Machine-learning estimates, not calculations

Crystal & Theory & Work of separation [J/m2] \\
\hline
Pm-3n Mo3Ge(100) on Pm-3m SrMg(111) & estimated r2SCAN+rVV10 & 2.3 \\
P4/mmm TiAlN2(001) [rock salt (100)] on Im-3m Li(100) & estimated r2SCAN+rVV10 & 1.4 \\
KSmS$_2$(0001) (R$\bar{3}$m) on top of TiS$_2$(0001) (P$\bar{3}$m1) & estimated r2SCAN+rVV10 & 0.4 \\
Pd$_3$Sn(111) (Pm$\bar{3}$m) on top of SrMg(111) (Pm$\bar{3}$m) & estimated r2SCAN+rVV10 & 2.4 \\